Mg3Cd3Hg3Te5S4 (P21/m, No. 11), V_Mg migration, ion charge: 1, path: the easiest; ML-r2SCAN+rVV10 on a learned potential's paths; migration energy ΔE_m: 0.96 eV
gallium monoarsenide (F-43m, No. 216), V_Ga migration, ion charge: 3, path: the easiest; ML-r2SCAN on a learned potential's paths; migration energy ΔE_m: 1.90 eV
W3MoTe4Se4 (P-6m2, No. 187), V_W migration, ion charge: 1, path: the easiest; ML-HSE06 on a learned potential's paths; migration energy ΔE_m: 2.28 eV
MgGa4As4Se (R3m, No. 160), migration of the Mg interstitial, ion charge: 2, path: the easiest; ML-r2SCAN on a learned potential's paths; migration energy ΔE_m: 0.72 eV
europium dicarbide (C2/c, No. 15), V_C migration, path: the easiest; ML-r2SCAN on a learned potential's paths; migration energy ΔE_m: 1.10 eV
Be3MoN4 (Pmn21, No. 31), V_Be migration, ion charge: 2, path: the easiest; ML-HSE06 on a learned potential's paths; migration energy ΔE_m: 1.61 eV
Mg2Si2Sn (P2, No. 3), V_Mg migration, ion charge: 2, path: the easiest; ML-HSE06 on a learned potential's paths; migration energy ΔE_m: 0.56 eV
HfPdSn (F-43m, No. 216), migration of the Hf interstitial, path: the easiest; ML-r2SCAN on a learned potential's paths; migration energy ΔE_m: 2.42 eV